Formula, Space group, Case, Functional, Surface energy [J m-2]
PbYCuS3, Pnma, (001) surface, ML-DFT-r2SCAN, 0.37